Properties predicted by machine learning for known or invented materials (not calculations).

Calculations on an Er/AlN(0001) Schottky junction with ML-r2SCAN with HSE06 band edges (remark: this method failed a lab check; 4f levels left out) yield a Schottky barrier to the conduction band of 2.15 eV. Calculations on B$_2$MnGe$_2$O$_7$ (Cc) with ML-r2SCAN+U yield an average linear thermal expansivity at T = 300 K of 4.8 ppm/°C. Calculations on Mg4Ti6O4N5 (Cmmm) with ML-r2SCAN yield an E$_f$ of -2.23 eV/atom. Calculations on Y$_2$IrGa (P2$_1$/m) with ML-r2SCAN yield a plasma energy ħω_p of 3.20 eV. With ML-HSE06, we obtain for Zn12As7Te2 (P1) an estimated energy band gap of 0.00 eV. With ML-r2SCAN, we obtain for a TiRe/β-Ga$_2$O$_3$($\bar{2}$01) Schottky junction a specific interface energy γ$_i$ of -1.08 J/m^2. With ML-r2SCAN+rVV10, we obtain for a-(ZrO$_2$)$_{0.794}$(SrO)$_{0.148}$(Ta$_2$O$_5$)$_{0.058}$ (remark: a learned potential made the glass) a density of 5.65 g/cm³. With ML-G0W0 with spin-orbit coupling, we obtain for MgGa$_2$S$_4$ (I$\bar{4}$) an estimated energy band gap of 4.56 eV. With ML-HSE06, we obtain for Ba8In3Bi4IrC4 (P4/mmm) an estimated energy band gap of 0.00 eV. With ML-r2SCAN+rVV10, we obtain for a neutral missing phosphorus atom ($\mathrm{v_{P}}$) in Ga$_4$SbAsP$_2$ (Cm) (P-rich chemical potentials) a formation enthalpy of 3.29 eV. Calculations on an In$_{0.4375}$Al$_{0.5}$Ga$_{0.0625}$Sb/CdSTe (Te content 25%) heterostructure (substrate: In$_{0.125}$Al$_{0.875}$Sb(001)) with ML-HSE06 with spin–orbit coupling (remark: this method failed a lab check) yield a barrier height for electrons going from In$_{0.4375}$Al$_{0.5}$Ga$_{0.0625}$Sb to CdS$_{0.75}$Te$_{0.25}$ of -0.89 eV. Calculations on Mn$_3$Rh$_3$Al$_2$Si (C2) with ML-r2SCAN yield an estimated energy band gap of 0.00 eV. With ML-r2SCAN+rVV10, we obtain for Hf$_4$Ti$_{10}$N$_{13}$ (C2/m) an E$_f$ of -1.97 eV/atom. With ML-r2SCAN+rVV10 with HSE06 band edges, we obtain for F-43m BeS(100) on Ia-3 Tm2O3(110) (remark: 4f levels left out) a barrier height for holes going from BeS to Tm$_2$O$_3$ of 2.20 eV. With ML-r2SCAN+U and HSE06, we obtain for MoInAlF6 (C2) an electronic part of the relative permittivity (ε$_{el}$) of 2.51. Calculations on Ni$_4$Ge$_3$Te$_{15}$Rh$_2$ (R3m) with ML-r2SCAN+rVV10 yield a modulus of rigidity of 26.1 GPa.